Calculated results with some random noise added

We ran approximate HSE06 on the Be-on-Ga substitution as a nearest neighbour of N at a site normally held by O in beta-Ga2O3 (C2/m) (remark: Be_Ga–N_O(+6) has rearranged away from the named sites; the host may rearrange around Be_Ga–N_O(+6); Be_Ga–N_O(+6) may not be converged; Be_Ga–N_O(+4) has rearranged away from the named sites; Be_Ga–N_O(+4) may not be converged; the host may rearrange around Be_Ga–N_O(+4)) and found that its distance of the +6/+4 level below the conduction band is 3.56 eV.